A machine-learned model estimated all of the following values to approximate the stated functional; they are not calculations or measurements. Some random noise has been added.

Q: What is the ML-r2SCAN relaxed work of separation (cost per unit area of detaching the film, with the impurity on the more favourable face) for the In(101)/zircon-type ScPO4(100) boundary decorated with H at a dose of 2.6e14 cm^-2 (remark: not checked against measurements)? A: 0.3 J/m2.
Applied to a complex of F at a site normally held by Se and a single Nb interstitial at nearest-neighbour separation in bulk 2H-WSe2, ML-HSE06 gives the pair binding strength (energy by which the neutral pair lies below its separate neutral constituents) as 2.89 eV.
For In0.5Ga0.5As, with In and Ga in alternate (001) planes (the real alloy is mostly random) with one Cr atom in an interstitial position sitting right next to C at a site normally held by Ga, the complex binding energy (sum of the two neutral formation energies minus that of the neutral pair) at the ML-HSE06 level of theory is 3.37 eV.
The ML-HSE06 number for the total vacancy-dopant binding energy of a vacancy decorated with one N and two Te on adjacent substitutional sites in Si (Fd-3m) (remark: all defects neutral) is about 8.4 eV.
Method: ML-r2SCAN; property: dopant segregation energy; structure: an interface between V3Pt and Si(111) containing one Ru atom in an interstitial position (remark: an idealized interface); value: -2.5 eV.
With ML-r2SCAN, the relaxed separation work (lower of the values for leaving the impurity on the film or on the substrate) for Mo(110) on TaN(001) (rock salt structure) with P at a dose of 4.2e14 cm^-2 trapped beneath the film (remark: not checked against measurements) is about 2.1 J/m².
Applied to molybdenum disilicide-type MoSi2(110) coated with Bi(0001), with 7.3 H atoms per square nanometre at the boundary (remark: not checked against measurements), ML-r2SCAN gives the separation energy per unit area (after relaxation, impurity kept on the side that minimizes the energy) as 0.28 J/m².
We report the ML-HSE06 defect-defect binding energy for zinc-blende GaAs in which a vacancy left by a missing As atom has captured F at an interstitial site (remark: all defects neutral) as 3.43 eV.
Checked the ML-HSE06 trap binding energy (last interstitial only, all species neutral, positive if trapped) for an interstitial O atom attached to a complex of one vacancy and three Sn on adjoining lattice sites in germanium and got 1.4 eV.
Within the ML-r2SCAN+rVV10 approximation, the interfacial work of separation for TiAl(101) deposited over Ti at a coverage of 0.50 ML on CaZrO3(001) (orthorhombic perovskite structure) (remark: this method failed a lab check: a work of adhesion's change between two substrates) takes the value 2.05 J/m².
The relaxed work of separation for an overlayer of Au(111) on rock salt-type SrO(001) with Cr at 7.6 atoms per nm² at the buried interface (remark: this method failed a lab check: a work of adhesion's change between two substrates), according to ML-r2SCAN+rVV10, is 1.5 J/m2.
We report the ML-r2SCAN interface segregation energy (lowest-energy interface site minus semiconductor bulk site) for Ge occupying one Si site where ErS (relaxed from COD 1527342) meets Si(111) (remark: an idealized interface) as -0.3 eV.
For Hf5Ge3 (Mn5Si3 type) on SiGe(110) with B on the Si sublattice at the interface (remark: an idealized interface), the dopant segregation energy (positive if the dopant prefers the semiconductor interior to every interface site) at the ML-r2SCAN level of theory is -0.8 eV.
The ML-HSE06 data give the pairing energy (isolated neutral defects minus neutral pair, positive if bound) for the nearest-neighbour configuration of Fe on the Ge sublattice and interstitial C in Ge as 2.2 eV.
